# Output of a DFT surrogate for materials that may not exist (not simulated directly)

formula	functional	remark	interface separation energy [J/m²]
α-W(110)/cubic LaH2(111) interface	ML-r2SCAN+rVV10	this method failed a lab check	2.6
body-centered cubic Na(111)/tetragonal MoO2(100) interface, lattice match 2	ML-r2SCAN+rVV10	this method failed a lab check	1.6
body-centered cubic V(100)/Cu3Au-type NbIr3(110) interface, lattice match 3	ML-r2SCAN+rVV10	this method failed a lab check	6.2
hexagonal Al5C3N(0001)/monoclinic TaAs2(10-1) interface	ML-r2SCAN+rVV10	this method failed a lab check	0.7